Machine-learning estimates, not calculations

Compound & Symmetry & System & Method & Result \\
\hline
β-Ga2O3 & - & Ga-site Cd with an adjacent Ga vacancy in charge state -4 & ML-HSE06 & rate-limiting migration barrier 2.04 eV \\
TiC & Fm-3m & C-site H with an adjacent C vacancy, rock-salt & estimated r2SCAN & energy barrier for diffusion (excluding formation) 1.62 eV \\